Please note that all values here are machine-learned estimates of the indicated method's results, not actual calculations or measurements. Some random noise has been added.

ML-DFT-r2SCAN | the Cu_i defect at an interface site in the TaRh3/silicon(110) stack (remark: an idealized interface) | segregation energy per dopant atom | -1.4 eV
We consider a single sodium interstitial at the interface between Pd3Sn and SiGe(001) (remark: an idealized interface), for which the ML-DFT-r2SCAN segregation energy per atom (most stable interface position minus a position inside the semiconductor) is -0.93 eV.
The ML-DFT-r2SCAN data give the energy of segregation (dopant at the optimal interface site minus dopant in the semiconductor) for one manganese atom in an interstitial position at the boundary between SiGe(001) and a film of Gd3Si5 (remark: an idealized interface) as -2.8 eV.
At the ML-DFT-r2SCAN level, the solute segregation energy (energy with the dopant at its preferred interface site less that with it in the semiconductor) for an interstitial ruthenium atom placed at the Sc5Sn3 (relaxed from COD 8104090)-on-silicon(001) interface (remark: an idealized interface) is -1.9 eV.
ML-DFT-r2SCAN puts the segregation energy for one antimony atom in place of a host Si atom at the interface of silicon(111) with an overlayer of Ti3Pt5 (relaxed from COD 1522192) (remark: an idealized interface) at -0.52 eV.
The segregation energy per dopant atom for magnesium at a site normally held by Si where yttrium dodecaboride (relaxed from COD 2310102) meets SiGe(110) (remark: an idealized interface), according to ML-DFT-r2SCAN, is about -0.6 eV.
For the interface segregation energy of iridium on silicon(001) with one iron atom in an interstitial position at the interface (remark: an idealized interface), ML-DFT-r2SCAN yields -2.5 eV.
System: an extra silver atom between lattice sites sitting between the scandium monosilicide film and the germanium(001) surface (remark: an idealized interface); functional: ML-DFT-r2SCAN; segregation energy (energy change on moving the dopant from inside the semiconductor to its most stable interface site): -2.4 eV.
For the tungsten disilicide (MoSi2 type)/silicon(001) heterointerface hosting substitutional indium on the Si site (remark: an idealized interface), we find the ML-DFT-r2SCAN segregation energy per atom (most stable interface position minus a position inside the semiconductor) to be -1.5 eV.
The ML-DFT-r2SCAN data give the segregation energy (best interface site versus semiconductor bulk, negative values favour pile-up) for nitrogen occupying one Si site located at the silicon(110)/antimony (arsenic type) boundary (remark: an idealized interface) as about -1.6 eV.
Here the energy of segregation (dopant at the optimal interface site minus dopant in the semiconductor) for a single chlorine interstitial placed at the zirconium disilicide (C49)-on-germanium(001) interface (remark: an idealized interface) is given by ML-DFT-r2SCAN as -3.4 eV.
In this work, the segregation energy (minimum dopant energy over interface sites minus its energy within the semiconductor) for an interface between trimolybdenum phosphide (relaxed from COD 4333614) and silicon(111) containing one selenium atom in place of a host Si atom (remark: an idealized interface) at the ML-DFT-r2SCAN level is about -2.10 eV.
When interstitial scandium at the interface of silicon(111) with an overlayer of lead (remark: an idealized interface) is treated with ML-DFT-r2SCAN, the segregation energy per dopant atom is about -2.1 eV.
The energy of segregation (dopant at the optimal interface site minus dopant in the semiconductor) that ML-DFT-r2SCAN assigns to an extra platinum atom between lattice sites at the interface of germanium(001) with an overlayer of Al0.8Y0.2O1.5 (remark: an idealized interface; a learned potential made the glass) is about -1.19 eV.
ML-DFT-r2SCAN predicts the bulk-to-interface transfer energy (dopant energy at the best interface site minus that in the semiconductor) for interstitial carbon at the silicon(001) face beneath a layer of TiIr3 (relaxed from COD 1523588) (remark: an idealized interface) to be about -3.36 eV.
For the tantalum disilicide/germanium(110) heterointerface hosting an extra palladium atom between lattice sites (remark: an idealized interface), the segregation energy (minimum dopant energy over interface sites minus its energy within the semiconductor) at the ML-DFT-r2SCAN level of theory is about -2.38 eV.
